Task: estimate the ML-r2SCAN+rVV10 result for CuSi3As2O2 (P-4m2).
Answer: mean κ_lat at 300 K with no phonon–isotope scattering (r2SCAN phonon BTE) 6.8 W m⁻¹ K⁻¹

Q: What does ML-r2SCAN give for Co3WN4 (Pmn2_1) (calculated at 300 K)?
A: The lattice thermal conductivity κ_l in the absence of isotopic disorder is 23.9 W m⁻¹ K⁻¹.

Q: What does ML-r2SCAN+rVV10 give for K3SbTe3Se (P6_1) (calculated at 300 K)?
A: The lattice thermal conductivity κ_l in the absence of isotopic disorder is 0.303 W m⁻¹ K⁻¹.

Task: estimate the ML-r2SCAN result for Rb2NbSe2S (C2/m) (calculated at 300 K).
Answer: lattice thermal conductivity κ_l in the absence of isotopic disorder 0.59 W m⁻¹ K⁻¹

Q: What does ML-r2SCAN give for CsBiSiO4 (Pna21)?
A: The mean κ_lat at 300 K with no phonon–isotope scattering (r2SCAN phonon BTE) is 1.02 W m⁻¹ K⁻¹.

Task: estimate the ML-r2SCAN result for KZnRhF6 (P-31c) (at 300 K).
Answer: lattice thermal conductivity κ_l in the absence of isotopic disorder 2.00 W m⁻¹ K⁻¹

Task: estimate the ML-r2SCAN+rVV10 result for Lu2SnS5 (C2/m) (temperature: 300).
Answer: mean κ_lat at 300 K with no phonon–isotope scattering (r2SCAN phonon BTE) 4.1 W m⁻¹ K⁻¹

Q: What does ML-r2SCAN+rVV10 give for Nb2KrF12 (P-1) (calculated at 300 K)?
A: The lattice thermal conductivity κ_l in the absence of isotopic disorder is 0.71 W m⁻¹ K⁻¹.

Q: What does ML-r2SCAN give for Ho3Ac(OH)12 (Cm) (calculated at 300 K)?
A: The lattice thermal conductivity κ_l in the absence of isotopic disorder is 2.73 W m⁻¹ K⁻¹.

Task: estimate the ML-r2SCAN+rVV10 result for Bi2Sn2Se5 (P2_1/m) (temperature: 300).
Answer: mean κ_lat at 300 K with no phonon–isotope scattering (r2SCAN phonon BTE) 0.85 W m⁻¹ K⁻¹

Task: estimate the ML-r2SCAN result for SmTiZr4GeNbO16 (P1).
Answer: mean κ_lat at 300 K with no phonon–isotope scattering (r2SCAN phonon BTE) 2.08 W m⁻¹ K⁻¹

Task: estimate the ML-r2SCAN result for NdBePO (R-3m).
Answer: mean κ_lat at 300 K with no phonon–isotope scattering (r2SCAN phonon BTE) 14.4 W m⁻¹ K⁻¹

Q: What does ML-r2SCAN give for Au2SiSe3 (Cmcm)?
A: The mean κ_lat at 300 K with no phonon–isotope scattering (r2SCAN phonon BTE) is 1.29 W m⁻¹ K⁻¹.

Q: What does ML-r2SCAN give for Ba2AmZr2Pb2O12 (P-31m)?
A: The mean κ_lat at 300 K with no phonon–isotope scattering (r2SCAN phonon BTE) is 3.04 W m⁻¹ K⁻¹.

Task: estimate the ML-r2SCAN result for InHfSbO6 (P-31c) (calculated at 300 K).
Answer: lattice thermal conductivity κ_l in the absence of isotopic disorder 10.5 W m⁻¹ K⁻¹

Task: estimate the ML-r2SCAN+rVV10 result for CdBr2 (R-3m) (at 300 K).
Answer: lattice thermal conductivity κ_l in the absence of isotopic disorder 1.86 W m⁻¹ K⁻¹

Task: estimate the ML-r2SCAN result for BaTaAg5O11 (C2/c) (at 300 K).
Answer: lattice thermal conductivity κ_l in the absence of isotopic disorder 6.9 W m⁻¹ K⁻¹

Task: estimate the ML-r2SCAN+rVV10 result for Ba2HgSe3 (Pnma) (temperature: 300).
Answer: mean κ_lat at 300 K with no phonon–isotope scattering (r2SCAN phonon BTE) 0.88 W m⁻¹ K⁻¹

Task: estimate the ML-r2SCAN result for ZnInCrSe4 (Imma) (calculated at 300 K).
Answer: lattice thermal conductivity κ_l in the absence of isotopic disorder 5.4 W m⁻¹ K⁻¹

Q: What does ML-r2SCAN+rVV10 give for Cs2Sb4S7 (C2/c)?
A: The mean κ_lat at 300 K with no phonon–isotope scattering (r2SCAN phonon BTE) is 0.63 W m⁻¹ K⁻¹.

Task: estimate the ML-r2SCAN result for MgTeF6 (R-3) (calculated at 300 K).
Answer: lattice thermal conductivity κ_l in the absence of isotopic disorder 2.48 W m⁻¹ K⁻¹

Task: estimate the ML-r2SCAN+rVV10 result for Ca6Mg13Sb6As6 (P-1).
Answer: mean κ_lat at 300 K with no phonon–isotope scattering (r2SCAN phonon BTE) 1.64 W m⁻¹ K⁻¹

Q: What does ML-r2SCAN+rVV10 give for MgAl2SnN4 (Pc) (at 300 K)?
A: The lattice thermal conductivity κ_l in the absence of isotopic disorder is 61 W m⁻¹ K⁻¹.

Task: estimate the ML-r2SCAN result for Sr2ZnO3 (Imm2) (calculated at 300 K).
Answer: lattice thermal conductivity κ_l in the absence of isotopic disorder 5.6 W m⁻¹ K⁻¹

Task: estimate the ML-r2SCAN result for BaHf4(AsO4)6 (R-3) (temperature: 300).
Answer: mean κ_lat at 300 K with no phonon–isotope scattering (r2SCAN phonon BTE) 0.95 W m⁻¹ K⁻¹

Task: estimate the ML-r2SCAN result for tricesium hexafluoroscandate (P2_1/c).
Answer: mean κ_lat at 300 K with no phonon–isotope scattering (r2SCAN phonon BTE) 0.53 W m⁻¹ K⁻¹

Task: estimate the ML-r2SCAN+rVV10 result for InLiSe2 (P2_1/c) (calculated at 300 K).
Answer: lattice thermal conductivity κ_l in the absence of isotopic disorder 2.54 W m⁻¹ K⁻¹

Q: What does ML-r2SCAN give for RbMg2F5 (Cmcm)?
A: The mean κ_lat at 300 K with no phonon–isotope scattering (r2SCAN phonon BTE) is 3.04 W m⁻¹ K⁻¹.

Q: What does ML-r2SCAN give for Ce2PuN4 (Pbam) (at 300 K)?
A: The lattice thermal conductivity κ_l in the absence of isotopic disorder is 8.6 W m⁻¹ K⁻¹.

Q: What does ML-r2SCAN+U give for In2NiO5 (Pna2_1) (calculated at 300 K)?
A: The lattice thermal conductivity κ_l in the absence of isotopic disorder is 5.8 W m⁻¹ K⁻¹.

Q: What does ML-r2SCAN give for Na3Li3BeS4 (P6_3mc) (calculated at 300 K)?
A: The lattice thermal conductivity κ_l in the absence of isotopic disorder is 1.92 W m⁻¹ K⁻¹.

Task: estimate the ML-r2SCAN result for La2Lu6CdGa2Te16 (R3) (calculated at 300 K).
Answer: lattice thermal conductivity κ_l in the absence of isotopic disorder 0.65 W m⁻¹ K⁻¹